# Output of a DFT surrogate for known or invented materials (not calculations)

According to ML-r2SCAN, Pa(SeO<sub>3</sub>)<sub>2</sub>F (C2/c, monoclinic) has an electronic dielectric constant of 3.52. According to ML-r2SCAN, Na<sub>2</sub>Sr<sub>2</sub>Zr<sub>5</sub>O<sub>13</sub> (sodium strontium zirconium oxide) (P-1, triclinic) has an electronic contribution to the dielectric constant from r2SCAN of 3.74. According to ML-r2SCAN, In<sub>3</sub>AlTeSe<sub>3</sub> (P3m1, trigonal) has an electronic contribution to the dielectric constant from r2SCAN of 7.17. According to ML-r2SCAN, Cs<sub>2</sub>LiScCl<sub>6</sub> (cesium lithium scandium chloride) (Fm-3m, cubic) has an electronic contribution to the dielectric constant from r2SCAN of 3.01. At the ML-r²SCAN and r²SCAN+rVV10 level, Zn<sub>2</sub>BrCl<sub>3</sub> (Pmm2, orthorhombic) shows an electronic dielectric constant of 3.27. According to ML-HSE06, Ba<sub>2</sub>CaAs<sub>2</sub> (barium calcium arsenide) (Cmcm, orthorhombic) has an electronic dielectric constant of 7.31. At the ML-r2SCAN level, ZnAlON (Pca2<sub>1</sub>, orthorhombic) shows an electronic dielectric constant of 4.13. According to ML-r²SCAN+U and HSE06, KNiAl2(PO4)3·2H2O (C2/c) has an electronic dielectric constant of 2.47. At the ML-r2SCAN level, Ga<sub>2</sub>P<sub>2</sub>HF (Pmn2<sub>1</sub>, orthorhombic) shows an electronic contribution to the dielectric constant from r2SCAN of 5.73. At the ML-HSE06 level, CaZn4S5 (P3m1) shows an electronic dielectric constant of 4.88. At the ML-HSE06 level, ZnZr<sub>3</sub>Se<sub>7</sub> (zinc zirconium selenide) (Cc, monoclinic) shows an electronic dielectric constant of 9.1. According to ML-HSE06, ScTaMoO<sub>6</sub> (scandium tantalum molybdenum oxide) (P4<sub>2</sub>nm, tetragonal) has an electronic dielectric constant of 5.36. At the ML-r²SCAN+U and HSE06 level, BeNiP<sub>2</sub>O<sub>7</sub> (C2, monoclinic) shows an electronic dielectric constant of 2.86. According to ML-r2SCAN, Sc<sub>4</sub>Te<sub>3</sub>SCl<sub>4</sub> (P-1, triclinic) has an electronic contribution to the dielectric constant from r2SCAN of 6.38. At the ML-HSE06 level, CsTcO<sub>4</sub> (cesium technetium oxide) (I4<sub>1</sub>/amd, tetragonal) shows an electronic dielectric constant of 2.53. According to ML-r²SCAN and r²SCAN+rVV10, Ba<sub>4</sub>PdSe<sub>3</sub> (barium palladium selenide) (Pm-3m, cubic) has an electronic dielectric constant of 6.39. At the ML-r2SCAN level, BiYGa2O6 (Pmc21) shows an electronic dielectric constant of 5.02. At the ML-r2SCAN level, Li<sub>2</sub>MnSiSn<sub>2</sub>O<sub>8</sub> (I2<sub>1</sub>2<sub>1</sub>2<sub>1</sub>, orthorhombic) shows an electronic dielectric constant of 3.48. At the ML-r²SCAN and r²SCAN+rVV10 level, Y<sub>2</sub>Ag<sub>2</sub>Te<sub>3</sub>S (Cm, monoclinic) shows an electronic dielectric constant of 9.4. At the ML-r²SCAN and r²SCAN+rVV10 level, AgBr (silver bromide) (P4<sub>2</sub>/ncm, tetragonal) shows an electronic dielectric constant of 4.67. At the ML-HSE06 level, Ni<sub>8</sub>InSn<sub>8</sub>O<sub>3</sub>(BO<sub>3</sub>)<sub>15</sub> (R3, rhombohedral) shows an electronic dielectric constant of 3.38. At the ML-HSE06 level, MgBr<sub>2</sub> (magnesium bromide) (P-31m, trigonal) shows an electronic dielectric constant of 3.25. According to ML-r²SCAN and HSE06, Sr<sub>3</sub>Ru<sub>2</sub>O<sub>9</sub> (strontium ruthenium oxide) (P-1, triclinic) has an electronic dielectric constant of 4.47. According to ML-r2SCAN, NdLuY<sub>2</sub>O<sub>6</sub> (neodymium lutetium yttrium oxide) (Pmn2<sub>1</sub>, orthorhombic) has an electronic contribution to the dielectric constant from r2SCAN of 4.13.